# Values estimated by a neural network for possibly hypothetical materials (not calculations)

ML-HSE06 run on orthorhombic I3Np (No. 63) finished: ε∞ = 5.3
ML-r²SCAN run on triclinic O7S2Sr (No. 2) finished: ε∞ = 2.2
ML-HSEsol run on AlSb3Se6 (P21/m) finished: ε∞ = 10
ML-HSE06 run on monoclinic CdLi3MgS4 (No. 12) finished: ε∞ = 4.7